Estimated by a model fitted to DFT

surrogate HSE06 predicts that Sb migration by the interstitial mechanism in Al2O3 in R-3c (corundum, charge +3) has a migration barrier of 2.97 eV.
ML-estimated HSE06 predicts that the La_Hf-O_i pair in monoclinic HfO2 has a binding energy for E_F pinned at the conduction band's bottom of 0.17 eV.
ML-estimated HSE06 predicts that a Sn_Ga substitution beside substitutional N on the Ga sublattice in wurtzite GaN in P63mc has a binding energy (positive if they attract) (between neutral defects) of 1.41 eV.
estimated r2SCAN predicts that the interstitial Mn atom [+3] in SiC (3C) has a migration barrier of 3.23 eV.
ML-estimated HSE06 predicts that a Br_O substitution paired with P replacing an Al atom in rhombohedral LaAlO3 (remark: shallow levels aren't counted) has a thermodynamic 0/-1 level above the valence band of 5.25 eV.
ML-predicted HSE06 gives a single F interstitial directly beside O at an interstitial site in β-Ga2O3 (remark: shallow levels aren't counted) a position of the +2/+1 level above the VBM of 0.2 eV.
ML-HSE06 gives Ta on Al's site next to interstitial Na in wurtzite AlN a binding energy of the complex formed via Ta_Al(0) + Na_i(+1) → Ta_Al–Na_i(+1) of 0.49 eV.
ML-HSE06 hybrid DFT gives a substitutional vanadium atom complexed with the F interstitial in Si-I a binding energy of the complex (isolated defects minus complex) for vanadium_Si⁰ + F_i⁻¹ -> (vanadium_Si–F_i)⁻¹ of 0.82 eV.
ML-estimated HSE06 gives Mg on the Si site beside Fe substituting for Si in β-Si3N4 in P63/m a complex binding energy with E_F at the conduction band's bottom of -1.99 eV.
surrogate HSE06 gives a B atom occupying a Si site next to Zr replacing a Si atom in Si2N2O in Cmc21 a binding energy (attraction positive) for B_Si(-1) + Zr_Si(-1) → B_Si–Zr_Si(-2) of -0.24 eV.
estimated HSE06 predicts that interstitial N next to interstitial Na in ZrSiO4 in I41/amd has a binding energy of the -1 complex of 1.38 eV.
ML-predicted r2SCAN predicts that interstitial Cl in the +3 charge state in In2O3 (bixbyite) has a diffusion barrier of 1.55 eV.